ML estimates for possibly hypothetical materials (not calculations).

We ran ML-HSE06+SOC on the interface of AlGaAs (Al content 43.75%) with InAlAs (In content 56.25%) grown on GaAs(110) (remark: this method failed a lab check) and found that its hole barrier from Al0.4375Ga0.5625As into In0.5625Al0.4375As is -0.26 eV.
When In0.9375Ga0.0625As/GaAs0.1875Sb0.8125 on GaAs0.4375Sb0.5625(001) is calculated with ML-HSE06+SOC (remark: this method failed a lab check), the hole barrier from In0.9375Ga0.0625As into GaAs0.1875Sb0.8125 is -0.53 eV.
When the interface of ZnCdSe (Zn content 37.5%) with InAlAs (In content 56.25%) grown on InP(001) is calculated with ML-HSE06+SOC (remark: this method failed a lab check), the hole barrier from Zn0.375Cd0.625Se into In0.5625Al0.4375As is -0.61 eV.
We ran ML-HSE06+SOC on In0.4375Ga0.5625Sb/AlAs0.125Sb0.875 on InAs(001) (remark: this method failed a lab check) and found that its hole barrier from In0.4375Ga0.5625Sb into AlAs0.125Sb0.875 is 0.67 eV.
We ran ML-HSE06+SOC on the interface of InGaAs (In content 87.5%) with MgSe grown on GaSb(110) (remark: this method failed a lab check) and found that its hole barrier from In0.875Ga0.125As into MgSe is 1.76 eV.
When GaN/Mg0.25Zn0.75O on GaN(0001) is calculated with ML-HSE06+SOC (remark: this method failed a lab check), the hole barrier from GaN into Mg0.25Zn0.75O is 0.13 eV.
We ran ML-HSE06+SOC on Si0.75Ge0.25/Si0.375Ge0.625 on Si0.25Ge0.75(001) (remark: this method failed a lab check) and found that its hole barrier from Si0.75Ge0.25 into Si0.375Ge0.625 is -0.19 eV.
We ran ML-HSE06+SOC on the interface of InGaAs (In content 68.75%) with In0.1875Al0.8125As0.4375Sb0.5625 grown on InP(001) (remark: this method failed a lab check) and found that its hole barrier from In0.6875Ga0.3125As into In0.1875Al0.8125As0.4375Sb0.5625 is -0.15 eV.
When the interface of In0.375Al0.625As0.1875Sb0.8125 with Al0.75Ga0.25As0.375Sb0.625 grown on In0.25Al0.75Sb(110) is calculated with ML-HSE06+SOC (remark: this method failed a lab check), the hole barrier from In0.375Al0.625As0.1875Sb0.8125 into Al0.75Ga0.25As0.375Sb0.625 is 0.01 eV.
We ran ML-HSE06+SOC on the interface of SiGe (Ge content 71.875%) with SiGe (Ge content 81.25%) grown on Si0.4375Ge0.5625(001) (remark: this method failed a lab check) and found that its hole barrier from Si0.28125Ge0.71875 into Si0.1875Ge0.8125 is -0.10 eV.
We ran ML-HSE06+SOC on the interface of CdSSe (Se content 81.25%) with In0.1875Al0.625Ga0.1875As0.25Sb0.75 grown on GaSb(001) (remark: this method failed a lab check) and found that its hole barrier from CdS0.1875Se0.8125 into In0.1875Al0.625Ga0.1875As0.25Sb0.75 is -1.19 eV.
We ran ML-HSE06+SOC on the interface of In0.375Al0.0625Ga0.5625P with AlAsP (P content 50%) grown on GaP(110) (remark: this method failed a lab check) and found that its hole barrier from In0.375Al0.0625Ga0.5625P into AlAs0.5P0.5 is 0.35 eV.